Estimates, from a fitted model

# ML-estimated bandgap [eV]; ML-estimated bulk modulus K [gigapascals]; ML-estimated polycrystalline shear modulus [GPa]; ML-estimated enthalpy of formation [eV/atom]; ML-estimated highest phonon frequency [cm^-1]
Rb2Ge6Te7Se is 1.0 22 11.7 -0.37 230
TlCoSe2 is 0.51 44 20.9 -0.36 271
Sr5Ti3.99Mn0.01O13 is 3.3 160 96 -3.44 673
AlAs0.8Sb0.2 is 1.8 71 39.6 -0.51 380
Cs2ZrCl5.31Br0.69 is 4.3 14 8.1 -2.28 333
PbS0.3Te0.7 is 0.33 43 24.3 -0.40 57.6
Ru0.94Ir0.06Se2 is 0.8 150 97 -0.56 296
CsGaSn2S6 is 2.8 24 14.4 -0.86 407